Estimates for ideal, clean interfaces

According to ML-r²SCAN+rVV10, 4H SiC (0001)B on an OsP2 (001) (Pnnm) substrate has a work of separation of 4.1 J/m².
According to ML-r²SCAN+rVV10, P63/mmc Ru(0001) on P2/c YTaO4(001) (remark: this method failed a lab check: work of separation) has a work of separation of 1.4 J/m².